# Machine-learning estimates for materials that may not exist (not simulated directly)

tetragonal ThMoOs2Se7 [I4122, No. 98] | ML-r2SCAN+U | incompressibility: 96 GPa
Zr2N2S [Immm], (100) surface | ML-r²SCAN | surface formation energy: 1.1 J/m²
RaSiP3 [P6/mmm] | ML-r²SCAN | incompressibility: 52 GPa
SiGe channel with an a-BO1.09N0.27 dielectric | ML-r2SCAN with hybrid band edges (remark: a learned potential made the glass; this method failed a lab check) | conduction band offset (CBO, barrier for electrons): 3.9 eV
Be2Si2As3P [C2], Sc on Si's site, in the growth that favours it most | ML-r2SCAN with HSE06 band edges (remark: further charges may be stable) | formation energy with the Fermi level at midgap: 2.0 eV
cubic metallic silver [Fm-3m, No. 225], isolated Sc solute atom | ML-r²SCAN | enthalpy of dissolution of the solute from its elemental form: -0.5 eV
I4/mmm In(001) on Im-3m V(110), fit 2 | ML-r2SCAN+rVV10 (remark: this method failed a lab check) | ideal work of separation (W_sep): 2.7 J/m²
amorphous As57Ge16Se27 | ML-HSE06 (remark: a learned potential made the glass) | predicted band gap E_g excluding band-tail states: 1.8 eV